Read every value below as a machine-learned estimate of what the stated method would give, not as a calculation or measurement. Some random noise has been added.

ML-HSE06 | the Ta_i defect trapped by a monovacancy with one Se substituted in its first shell in Si (Fd-3m) | capture energy (drop in energy on adding one neutral interstitial to the neutral cluster) | 3.5 eV
In this work, the pair binding energy (energy of the isolated neutral defects minus that of the neutral pair) for the Zr_i defect next to a single H interstitial in α-quartz SiO2 at the ML-HSE06 level is about 2.2 eV.
Applied to a pair of adjacent defects in SiGe, ordered as zinc blende (the real alloy is random) comprising Ru substituting for Si and the Bi-on-Ge substitution, ML-HSE06 gives the defect binding energy (pair and separate parts all uncharged, positive means bound) as 1.2 eV.
In ML-r2SCAN+rVV10, the work of separation (relaxed, with the impurity staying on whichever surface gives the lower energy) associated with a film of Pd(001) on lithiophosphate-type Li3PO4(010) with S at a dose of 1.4e15 cm^-2 at the interface (remark: this method failed a lab check: a work of adhesion's change between two substrates) is about 0.4 J/m².
For reference, the ML-HSE06 pairing energy (isolated neutral defects minus neutral pair, positive if bound) for Ru substituting for Hf as a nearest neighbour of Mo at a site normally held by Hf in polar orthorhombic HfO2 is 0.8 eV.
This section concerns Sb at a site normally held by Si at the interface of ZrGe2 on SiGe(001) (remark: an idealized interface), whose interfacial segregation energy in ML-r2SCAN is -0.6 eV.
